Formula  Method  Remark  Work of separation W_sep [J/m²]
Fm-3m Ir(110) on P63/mmc Ta2TiC(0001)  ML-r2SCAN+rVV10  this method failed a lab check  6.7